Estimates, from a fitted model

# ML-estimated bandgap [eV]; ML-estimated high-frequency dielectric constant
Sr$_2$SnSe$_4$ | 1.9 5.5
Cd$_{11.94}$Zn$_{0.06}$Ge$_{17}$B$_8$O$_{58}$ | 4.3 3.28
Cs$_2$AgBi$_{0.53}$Sb$_{0.47}$Br$_6$ | 2.1 4.90
FeNa$_2$S$_3$Sc | 1.6 5.1
Ca$_{0.9}$Ba$_{2.1}$BO$_3$As | 2.3 4.86
Cs$_{0.95}$Rb$_{0.05}$InSn$_2$S$_6$ | 2.5 5.2
Li0.1Na1.9Sn2Hg3S8 | 2.4 5.6
Cs$_2$Sn$_2$Hg$_3$S$_8$ | 2.6 5.1